Note: every value here is a machine-learned estimate of the named method's result; none was calculated or measured. Some random noise has been added.

Method: surrogate r2SCAN; property: film-substrate work of separation (including relaxation, with the impurity remaining on the surface where it is more stable); structure: Au(001) on delafossite-type PtCoO2(01-12) with 8.1e14 C atoms per square centimetre trapped beneath the film (remark: not checked against measurements); value: about 0.27 J/m2.
Surrogate HSE06 stepwise interstitial binding energy for one Au atom in an interstitial position added to a dopant-vacancy complex of composition BiV in silicon (remark: all defects neutral): 4.76 eV.
For reference, the surrogate r2SCAN+rVV10 relaxed work of separation (impurity left on the energetically preferred surface) for Ni(111) deposited over C at a coverage of 1/4 ML on Pt-ended delafossite-type PtCoO2(0001) (remark: this method has passed no lab check, and failed one on pairs that react) is about 4.9 J/m2.
In surrogate r2SCAN, the segregation energy associated with interstitial S at the Ni3Si (Cu3Au type)/SiGe(001) interface (remark: an idealized interface) is about -3.05 eV.
